## rhombohedral Al5Ni2 (11-20) [R-3m]
ML-r2SCAN results
work function: 4.5 eV

## orthorhombic Pd5Zn2Ba (100) [Pbam]
ML-r2SCAN results
work function: 3.1 eV